Compound, Space group, System, Theory, Remark, Result
La3Pd5Si, Imma, -, ML-DFT (r2SCAN), -, plasma frequency 2.5 eV
orthorhombic TiCo2Cu2AgPS7, No. 47, -, ML-DFT (r2SCAN), -, predicted band gap 0.0 eV
tetragonal MgZr3In2, No. 115, (112)-oriented surface, ML-r²SCAN+rVV10, -, work function 4.1 eV
In2Au2As, P-62m, -, "ML-r²SCAN, from the Fermi surface", -, mean plasma frequency 5.4 eV
tetragonal CaVGa5, No. 123, -, ML-DFT (r2SCAN), -, phonon-limited resistivity at 300 K 34 μΩ cm
La3Sn7 on AlGaN2(0001), -, -, ML-DFT (r2SCAN), -, interface energy 0.9 J/m²
monoclinic BaYScTe4, No. 10, "(11-1)-oriented surface, from the bulk band edges", ML-r²SCAN+rVV10, -, ionization energy 4.8 eV
cubic Sr4As2Te, No. 227, at a temperature of 300 K, ML-r²SCAN+rVV10, -, isotopically pure lattice thermal conductivity 2.1 W/(m K)
orthorhombic PtSnSe, No. 29, H(i), ML-r²SCAN with HSE06 band edges, further charges may be stable, transition level above valence band (+1/0) 0.6 eV
tetragonal Be5GaB2, No. 140, (001)-oriented surface, ML-DFT (r2SCAN), -, work function 4.5 eV
triclinic Cs2Li6Ga6Te17Se3, No. 2, "V(Li)×, Li-rich conditions", ML-r²SCAN+rVV10, -, formation energy 2.7 eV
amorphous K0.47Ta0.29Sn0.24O1.44, -, -, ML-r²SCAN+rVV10, a learned potential made the glass, Young's modulus 54 GPa